Machine-learning estimates, not calculations

* cubic TiRu(100) covered by cubic PaIr3(100): estimated r²SCAN+rVV10 work of separation 6.09 J/m²
* Cmcm ZrSi(010) on Ima2 Ba2In2O5(100): estimated r²SCAN+rVV10 (remark: this method failed a lab check: work of separation) work of separation 2.12 J/m²
* orthorhombic KO(111) covered by monoclinic Te2O5(001): estimated r²SCAN+rVV10 work of separation 0.56 J/m²
* tetragonal Hf3Te2(001) covered by cubic TbZn(110): estimated r²SCAN+rVV10 work of separation 1.21 J/m²
* monoclinic GdTaO4(001) covered by cubic CdO(100): estimated r²SCAN+rVV10 work of separation 1.06 J/m²
* film of Pb(111) on FeSi-structured RhSi(110): estimated r²SCAN+rVV10 (remark: this method has passed no lab check, and failed one on pairs that react) work of separation 1.34 J/m²
* film of Zr(0001) on M′-fergusonite-structured YTaO4(−111): estimated r²SCAN+rVV10 (remark: this method failed a lab check: a work of adhesion's change between two substrates) work of separation 2 J/m²
* hexagonal Pt2B(0001) covered by cubic CuAu3(111): estimated r²SCAN+rVV10 work of separation 3.47 J/m²
* GaSe(0001) (P-6m2) covered by hexagonal Ti(10-10): estimated r²SCAN+rVV10 (remark: this method failed a lab check: work of separation) work of separation 2.26 J/m²
* cubic RbBr(110) covered by orthorhombic CaZrO3(001): estimated r²SCAN+rVV10 work of separation 0.54 J/m²
* cubic Nb3Au(110) covered by cubic ScB12(110): estimated r²SCAN+rVV10 work of separation 5.41 J/m²
* tetragonal BaTiO3(100) covered by tetragonal Ga2AsP(001) [zincblende (100)]: estimated r²SCAN+rVV10 work of separation 1.4 J/m²
* P4/mmm TiAl(110) on Fm-3m Ac(100): estimated r²SCAN+rVV10 work of separation 1.97 J/m²
* orthorhombic CdP2(010) covered by tetragonal Fe2B(101): estimated r²SCAN+rVV10 (remark: this method failed a lab check: work of separation) work of separation 1.65 J/m²
* Cmcm TiSi2(021) on Fm-3m Ir(111): estimated r²SCAN+rVV10 work of separation 4.63 J/m²
* monoclinic Pd7Se2(001) covered by tetragonal Hf5Te4(110): estimated r²SCAN+rVV10 work of separation 1.92 J/m²